Surrogate-model predictions

formula & system & functional & rate-limiting migration barrier [eV] \\
\hline
4H-SiC & O_Si with a neighbouring V_Si [-2] & estimated r2SCAN & 6.07 \\